Output of a DFT surrogate for real and hypothetical materials (not calculations).

When tetragonal Ba2VNi3O6 (P4/mmm, no. 123) is calculated with ML-DFT-r2SCAN, the estimated band gap is 0.00 eV.
We ran ML-DFT-r2SCAN on tetragonal Mg2Zr2NiAuZn2 (P-4m2, no. 115) and found that its estimated band gap is 0.00 eV.